Pd(001) on a MgF2(110) substrate
functional: ML-r2SCAN+rVV10 with HSE06 band edges
n-type Schottky barrier: 3.41 eV